Within ML-DD-r²SCANH with spin-orbit coupling, La2O2Po in I4/mmm is found to have a difference between the lowest direct and fundamental band gaps (E_dir − Eg) in DD-r2SCANH of 0.12 eV.